Machine-learning estimates, not calculations

ML-HSE06 gives P on O's site next to interstitial Fe in bixbyite In2O3 in Ia-3 (remark: shallow levels aren't counted) a (5+/3+) charge transition level below the CBM of 1.5 eV.
ML-predicted r2SCAN gives migration of the O interstitial in diamond-cubic germanium (2- charge state) a migration barrier of 1.37 eV.
ML-HSE06 predicts that the (As_Te + F_Te) complex in zinc-blende cadmium telluride in No. 216 has a binding energy for (As_Te-F_Te)^× formed from As_Te′ + F_Te^• (energy cost of separating the pair) of 0.45 eV.
estimated r2SCAN predicts that migration of the Cr interstitial in diamond-cubic silicon (3+ charge state) has a migration barrier of 1.24 eV.
ML-HSE06 gives the (Cr_i + O_i) complex in β-silicon carbide a binding energy for neutral pair from neutral constituents (energy cost of separating the pair) of 0.94 eV.
surrogate HSE06 predicts that the (P_O + W_In) complex in IGZO (InGaZnO4) in No. 10 (alloy with ordered site occupancy) has a binding energy for (P_O-W_In)^•• formed from P_O^× + W_In^•• (energy cost of separating the pair) of 1.65 eV.
ML-estimated HSE06 predicts that As on Si's site next to Li on Si's site in alpha-quartz SiO2 in P3221 (remark: shallow levels aren't counted) has a (2+/+) charge transition level above the VBM of 0.43 eV.
surrogate HSE06 gives the (Ge_B + Si_N) complex in c-boron nitride a binding energy for (Ge_B-Si_N)^× formed from Ge_B^• + Si_N′ (energy cost of separating the pair) of 1.26 eV.
ML-HSE06 gives Se on N's site next to interstitial Cl in wurtzite GaN in P63mc a binding energy for (Se_N-Cl_i)^• formed from Se_N^• + Cl_i^× (energy cost of separating the pair) of -0.01 eV.
estimated HSE06 gives the (Ti_Al + C_i) complex in wurtzite aluminum nitride in No. 186 (remark: shallow levels aren't counted) a (5+/3+) charge transition level above the VBM of 0.15 eV.
ML-HSE06 predicts that the (Cu_Sc + Cl_i) complex in C-type scandium oxide (remark: shallow levels aren't counted) has a (+/0) charge transition level above the VBM of 1.39 eV.
ML-predicted r2SCAN gives migration of the Au interstitial in zinc-blende ZnTe (1- charge state) a migration barrier of 0.72 eV.
ML-predicted HSE06 gives the (V_La + Ni_i) complex in A-type lanthanum oxide (remark: shallow levels aren't counted) an acceptor ionization energy (0/−) of 1.56 eV.
estimated r2SCAN predicts that migration of the Ru interstitial in bulk 2H-molybdenum disulfide (1+ charge state) has a migration barrier of 1.29 eV.
ML-estimated HSE06 predicts that Ca on Mg's site next to interstitial F in MgO in Fm-3m has a binding energy for (Ca_Mg-F_i)′ formed from Ca_Mg^× + F_i′ (energy cost of separating the pair) of 0.43 eV.
estimated HSE06 predicts that the (F_O + Ge_Sn) complex in rutile tin dioxide in No. 136 has a binding energy for (F_O-Ge_Sn)^• formed from F_O^• + Ge_Sn^× (energy cost of separating the pair) of 0.16 eV.